At the ML-r²SCAN+rVV10 level, beryllium (0001) on top of V-ended vanadium aluminum carbide (0001) (remark: this method failed a lab check) shows a work of interfacial separation per unit area of 4.73 J/m².